Na2BaO4 [I4/mmm, tetragonal] / ML-r2SCAN / electronic permittivity by r2SCAN: 3.0